Predictions of a model fitted to DFT:

## ZrZn₂/BP (110) stack
ML-r2SCAN with HSE06 band edges results
remark: this method failed a lab check
n-type SBH: 1.28 eV